Learned estimates of DFT results for real and hypothetical materials (not simulated directly)

Q: What does ML-r²SCAN with HSE06's shift give for Te0.89W0.11Ox glass (remark: a learned potential made the glass; this method failed a lab check)?
A: The predicted band gap energy by the Tauc method is 3.51 eV.

Q: What does ML-r²SCAN give for Sc6Ru5Pt (Cmmm, orthorhombic)?
A: The modulus of rigidity (G) is 67 GPa.

Q: What does ML-r²SCAN give for Vac_Cd^0 in Cd2YCu3O6 (P4/mmm, tetragonal) (Cd-rich chemical potentials)?
A: The defect formation enthalpy ΔHf is 2.38 eV.

Q: What does ML-HSE06 give for NbPdZnAl (F-43m, cubic)?
A: The predicted bandgap is 0.00 eV.

Q: What does ML-DD-r²SCANH with spin-orbit coupling give for K5Tl5Si2Ru3O20 (P-1, triclinic)?
A: The predicted bandgap is 1.67 eV.

Q: What does ML-r²SCAN give for NaCoPdO4 (Imma, orthorhombic) (remark: without LO-TO splitting)?
A: The highest phonon wavenumber at q = 0 (without LO–TO splitting) is 647 cm^-1.

Q: What does ML-r²SCAN give for a largely disordered AlPd gate electrode on a-ZrO2, interfacial oxygen 7 nm⁻² (remark: a learned potential made the glass)?
A: The unrelaxed work of adhesion is 4.20 J/m^2.

Q: What does ML-RPBE give for the (10-14) face of Fe5GeSi4 (R-3m, rhombohedral)?
A: The E_ads(H) from RPBE is -0.29 eV.